Values estimated by a neural network for possibly hypothetical materials (not first-principles results).

compound  space group  case  functional  remark  result
NiBeP  Pnma, orthorhombic  (011) facet  an ML model of the study of adsorption in HSE06 (starting from r²SCAN's structures)  -  H adsorption energy (HSE06) -0.37 eV
Nb$_3$Pb on top of a-HfO$_2$, interfacial oxygen 4.5 nm⁻²  -  -  ML-r²SCAN  a learned potential made the glass; this method failed a lab check  eWF 4.18 eV
diamond (001) contacted by NbPt$_2$  -  -  ML-r²SCAN with HSE06 band edges  this method failed a lab check  n-SBH 4.23 eV
Mn$_4$In$_{11}$  P-1, triclinic  -  ML-GGA-PBEsol  -  bulk modulus 77 GPa
Al$_{0.75}$Ga$_{0.25}$P/GaAs$_{0.6875}$P$_{0.3125}$ heterostructure, (001) orientation, at the in-plane lattice constant of GaAs  -  -  ML-HSE06 + spin-orbit coupling  this method failed a lab check  valence-band offset (Al$_{0.75}$Ga$_{0.25}$P minus GaAs$_{0.6875}$P$_{0.3125}$) -0.67 eV
Ir$_6$AlZnGa$_4$  P4mm, tetragonal  (110) facet  ML-r²SCAN  -  work function Φ 5.07 eV
Ir$_4$Be$_4$P$_4$H  Cm, monoclinic  -  ML-r²SCAN  -  predicted VBM–CBM gap 0.00 eV
PdSbSe  P2$_1$3, cubic  -  ML-GGA-PBEsol  -  room-temperature resistivity 38.7 μΩ cm